Estimates from a network trained on simulations (not calculations)

* zirconium (Zr) (space group Im-3m), Co as a dilute alloying solute: ML-r2SCAN E_sol relative to the pure solute element 0.60 eV